{"formula": "(12-1)-oriented Ti7Co4ReSi8 surface", "sg": "Pm", "xc": "ML-RPBE", "DFT-RPBE OH adsorption energy [eV]": -1.39}
{"formula": "Pt7SnSb2", "sg": "P63/mmc", "case": "(10-10) surface", "xc": "ML-RPBE", "DFT (RPBE) adsorption energy for N* [eV]": 1.43}
{"formula": "MnFeTc2", "sg": "P4/mmm", "case": "(110) surface", "xc": "ML-RPBE", "DFT (RPBE) adsorption energy for N* [eV]": -1.25}
{"formula": "(103)-oriented BaRh2Al2 surface", "sg": "P4/nmm", "xc": "ML-RPBE", "DFT-RPBE CO adsorption energy [eV]": -1.76}
{"formula": "(110)-oriented IrSi2 surface", "sg": "I4/mmm", "xc": "ML-RPBE", "DFT (RPBE) adsorption energy for N* [eV]": 0.05}
{"formula": "(130)-oriented La2Y5Hf6N15 surface", "sg": "C2/m", "xc": "ML-RPBE", "DFT (RPBE) adsorption energy for S* [eV]": -1.17}
{"formula": "Y3Ni3Cu", "sg": "Cmcm", "case": "(021) surface", "xc": "ML-RPBE", "DFT-RPBE CO adsorption energy [eV]": -2.02}
{"formula": "(110)-oriented Mg4Zr5 surface", "sg": "I4/mmm", "xc": "ML-RPBE", "DFT (RPBE) adsorption energy for S* [eV]": -3.16}
{"formula": "(001)-oriented Mn12GeSi8Te3 surface", "sg": "P4mm", "xc": "an ML model of the study of adsorption in HSE06+D4 (starting from r2SCAN's structures)", "ΔE_ads of H (HSE06-D4) [eV]": -0.04}
{"formula": "(001)-oriented Ag4SbTe2 surface", "sg": "C2", "xc": "an ML model of the study of adsorption in HSE06+D4 (starting from r2SCAN's structures)", "ΔE_ads of H (HSE06-D4) [eV]": 0.33}
{"formula": "BaAg8P22Zn", "sg": "P4/mmm", "case": "(111) surface", "xc": "ML-RPBE", "DFT-RPBE CO adsorption energy [eV]": -0.32}
{"formula": "(01-11)-oriented La18Nb10Bi11Rh39 surface", "sg": "P3", "xc": "ML-RPBE", "DFT (RPBE) adsorption energy for N* [eV]": -1.02}